ML estimates for materials that may not exist

TiAl(101) on LaScO3(010) (orthorhombic perovskite structure) by ML-r²SCAN+rVV10 (remark: this method failed a lab check) => work of separation 1.8 J/m²
Au(111) on N-ended Ti3AlN(111) by ML-r²SCAN+rVV10 (remark: this method failed a lab check) => work of separation 2.6 J/m²
Fe(110) on Al-ended Ti2AlN(0001) by ML-r²SCAN+rVV10 (remark: this method failed a lab check) => work of separation 4.0 J/m²
Pt3Sn(111) on MgO(001) by ML-r²SCAN+rVV10 (remark: this method failed a lab check) => work of separation 0.9 J/m²